Neural-network predictions for materials that may not exist:

Q: What does ML-r²SCAN+rVV10 give for triclinic C2H6N2S (P-1) (remark: without LO-TO splitting)?
A: The maximum zone-center phonon frequency (no LO-TO splitting) is 3503 1/cm.

Q: What does ML-r2SCAN give for the (0001) surface plane of hexagonal HfTa2Sn3 (P6/mmm)?
A: The E_surf is 1.15 J m-2.

Task: estimate the ML-r²SCAN+rVV10 with HSE06 band edges result for a Ni3Sn4(001) contact to Ge2As2Te5(0001) (remark: this method failed a lab check).
Answer: Schottky barrier Φn 0.07 eV

Q: What does ML-r²SCAN with HSE06's shift give for a-P0.45As0.4Se0.15 (remark: a learned potential made the glass; this method failed a lab check)?
A: The predicted Tauc gap is 1.00 eV.